Surrogate-model predictions

Task: estimate the estimated r2SCAN+rVV10 result for the LaInO3(001)/Sr(111) interface (remark: this method failed a lab check: a work of adhesion's change between two substrates).
Answer: work of separation 2.33 J/m2

Q: What does estimated r2SCAN+rVV10 give for SiS2(010) on a LaCuO2(01-12) substrate?
A: The work of separation is 0.32 J/m2.

Task: estimate the estimated r2SCAN+rVV10 result for P4/mbm Hf3Si2(100) on P-3m1 Sb2Te(0001).
Answer: work of separation 2.05 J/m2

Task: estimate the estimated r2SCAN+rVV10 result for Ta2O5(100) on a CoF2(101) substrate.
Answer: work of separation 2.25 J/m2

Task: estimate the estimated r2SCAN+rVV10 result for the W2C(101)/La(111) interface (remark: this method has passed no lab check, and failed one on pairs that react).
Answer: work of separation 3.24 J/m2

Q: What does estimated r2SCAN+rVV10 give for SrO2(001) on a CaGeN2(001) substrate?
A: The work of separation is 0.74 J/m2.

Task: estimate the estimated r2SCAN+rVV10 result for CuS2(100) on a fcc Co(100) substrate.
Answer: work of separation 2.53 J/m2

Q: What does estimated r2SCAN+rVV10 give for Co2FeAl(100) on a hexagonal MoS2(0001) substrate (remark: this method failed a lab check: work of separation)?
A: The work of separation is 2 J/m2.

Q: What does estimated r2SCAN+rVV10 give for the RhSi(110)/CuAu(101) interface (remark: this method has passed no lab check, and failed one on pairs that react)?
A: The work of separation is 2.61 J/m2.

Task: estimate the estimated r2SCAN+rVV10 result for Pbam Ru5Si3(110) on P-6m2 LiPd(10-10).
Answer: work of separation 3.74 J/m2

Task: estimate the estimated r2SCAN+rVV10 result for CuAl2(110) on a trigonal GeO2(10-10) substrate (remark: this method failed a lab check: work of separation).
Answer: work of separation 2.95 J/m2

Q: What does estimated r2SCAN+rVV10 give for PdSe2(001) on a SnO(001) substrate?
A: The work of separation is 0.35 J/m2.

Q: What does estimated r2SCAN+rVV10 give for Cr3Si(100) on a RbCl(110) substrate (remark: this method failed a lab check: work of separation)?
A: The work of separation is 0.82 J/m2.

Q: What does estimated r2SCAN+rVV10 give for Zr3AlN(010) on a CoB(001) substrate?
A: The work of separation is 4.56 J/m2.

Task: estimate the estimated r2SCAN+rVV10 result for TmTl(111) on a c-BN(111)B substrate (remark: this method failed a lab check: work of separation).
Answer: work of separation 3.05 J/m2

Q: What does estimated r2SCAN+rVV10 give for P-62m TaN(10-11) on F-43m GaN(110) (remark: this method failed a lab check: work of separation)?
A: The work of separation is 2 J/m2.